Approximate values: calculated results with some random noise added.

Within approximate DFT-r2SCAN, the bulk-to-interface segregation energy ΔE_seg (GaN bulk reference) for AlN on GaN(0001) with F incorporated interstitially at the interface (2.85×10¹⁴ cm⁻²) comes to -0.5 eV.
Going by approximate DFT-r2SCAN, the bulk-to-interface segregation energy ΔE_seg (Si0.5Ge0.5 bulk reference) for C in place of Ge or Si at the interface of Si0.5Ge0.5 on Si(111) (1.95×10¹⁴ per cm²) (remark: the alloy is an ordered stand-in) should be about -0.22 eV.
For a system consisting of substitutional S on the As site at the In0.25Ga0.75As/GaAs(001) interface (1.56×10¹⁴ cm⁻²), the approximate DFT-HSE06 bulk-to-interface segregation energy ΔE_seg (In0.25Ga0.75As bulk reference) is 0.04 eV.
Q: What is the approximate DFT-HSE06 interfacial segregation energy (Ge bulk reference) for the GaAs/Ge(001) heterojunction with H incorporated interstitially at the interface (1.55×10¹⁴ cm⁻²) (remark: another sort of site lies lower)? A: about -0.15 eV.
The predicted interfacial segregation energy (Si bulk reference) for boron occupying Ge or Si lattice sites at the interface of Si0.5Ge0.5 on (111)-oriented silicon (1.95×10¹⁴ cm⁻²) (remark: the alloy is an ordered stand-in), using approximate DFT-HSE06, is about -0.28 eV.
Applied to Sc_Al, Sc_Ga or Sc_In at the In0.5Al0.5As/In0.5Ga0.5As(001) interface (0.72×10¹⁴ cm⁻²), approximate DFT-r2SCAN gives the bulk-to-interface segregation energy ΔE_seg (In0.5Al0.5As bulk reference) as -0.07 eV.
In the approximate DFT-HSE06 description of B substituting for Al or Ga at the Al0.5Ga0.5As/GaAs(001) interface (1.56×10¹⁴ cm⁻²), the bulk-to-interface segregation energy ΔE_seg (Al0.5Ga0.5As bulk reference) is about -0.08 eV.
